Surrogate-model predictions

Ta (110)/Co-terminated CoSi (111) by ML-predicted r2SCAN+rVV10 (remark: this method has passed no lab check, and failed one on pairs that react) → work of interfacial separation per unit area 4.51 J/m2
C2/c LiTa3O8(010) on Pnma BaI2(001) by ML-predicted r2SCAN+rVV10 → interface separation energy 0.69 J/m2
rhombohedral SrCN2 (01-12)/tetragonal TlInSe2 (110) by ML-predicted r2SCAN+rVV10 → interface separation energy 0.77 J/m2
cubic YSe (100)/orthorhombic BiInO3 (100) by ML-predicted r2SCAN+rVV10 (remark: this method failed a lab check: work of separation) → interface separation energy 1.77 J/m2